Machine-learning estimates, not calculations

surrogate r2SCAN+rVV10 run on monoclinic gadolinium niobate (010) on top of trigonal GST(0001) finished: W_sep = 0.3 J m-2